Learned estimates of DFT results for real and hypothetical materials:

ML-r2SCAN+U gives MnIn2Cl2F2 in C2/m a hole mass of 1.32 m_e.
ML-r2SCAN+rVV10 gives amorphous boron-nitrogen-hydrogen (40 at.% B, 30 at.% N and 30 at.% H, mass density 2.651 g cm⁻³) (remark: a learned potential made the glass) a formation energy of -0.44 eV/atom.
ML-r2SCAN predicts that MnSi on GaN(0001) has an interface energy of 2.49 J/m².
ML-r2SCAN+U gives CoGa3O6 in R3 a static permittivity of 12.6.
ML-r2SCANh gives Ge3 P16 Rh1 Si4 Zn8 in #82 a predicted band gap of 0.52 eV.
ML-r2SCAN gives an amorphous SiO2/HfO2 stack with an oxide layer whose cations are 50% holmium and 50% tantalum (remark: a learned potential made the glass; this method failed a lab check; the HfO2 is largely crystalline) a threshold shift of -0.150 V.
ML-r2SCAN predicts that Au1 Ga3 Li3 Pt2 in #107 has an energy of formation of -0.62 eV/atom.
ML-r2SCAN+rVV10 with HSE06 band edges predicts that palladium(111) on a calcium oxide (001) (rock salt structure) substrate has an electron barrier of 3.23 eV.
ML-r2SCAN with HSE06's shift predicts that amorphous Al0.95Nb0.05O1.55 (remark: a learned potential made the glass; this method failed a lab check) has a predicted Tauc gap of 4.65 eV.
ML-r2SCAN gives the Pd3Sn/gallium arsenide (001) contact an interface energy of 0.64 J/m².
ML-r2SCAN predicts that Au1 Cr7 N12 P4 in #221 has an energy of formation of -0.42 eV/atom.
ML-r2SCAN gives an amorphous SiO2/HfO2 stack with an oxide layer whose cations are 50% sodium and 50% ytterbium (remark: a learned potential made the glass; this method failed a lab check; the HfO2 is largely crystalline) a threshold shift of -1.032 V.